Rough figures, taken from calculations and perturbed at random.

We consider Be migration by the interstitial mechanism in InP (F-43m, zinc-blende, charge +2), for which the approximate HSE06 migration barrier (in all three dimensions) is 0.77 eV.
Approximate HSE06 binding energy (positive if they attract) (between neutral defects) for substitutional As on the Si site complexed with substitutional Sc on the Si site in 4H-silicon carbide (P6$_3$mc): about 2.97 eV.
For the binding energy (positive if they attract) (Li_Ga(0) + Li_Ga(0) → Li_Ga–Li_Ga(0)) of substitutional Li on the Ga site complexed with substitutional Li on the Ga site in β-gallia (C2/m), approximate r2SCAN yields about 1.70 eV.
Approximate HSE06 | substitutional In on the Hf site complexed with the F interstitial in baddeleyite-type hafnium dioxide (remark: In_Hf–F_i(0) can rearrange into a lower defect; the host may rearrange around In_Hf–F_i(0); In_Hf–F_i can rearrange into a lower defect; the host may rearrange around F_i(0); F_i can rearrange into a lower defect) | binding energy (positive if they attract) (between neutral defects) | 2.1 eV
When In on Hf's site next to Si on Hf's site in monoclinic HfO2 (P21/c) (remark: the host may rearrange around In_Hf–Si_Hf(+2); the host may rearrange around In_Hf(+1)) is treated with approximate HSE06, the binding energy (positive if they attract) (Fermi level at the host's own trapped hole's level) is 0.31 eV.
